tetragonal La₂O₂IBr (P4mm) was studied in ML-r2SCAN+rVV10, where its electron effective mass m* equals 1.07 m_0.
cubic BaHf₃O₄F₆ (Fm-3m) (T = 300 K) was studied in ML-r²SCAN, where its k_L (no isotope scattering) equals 3.6 W m-1 K-1.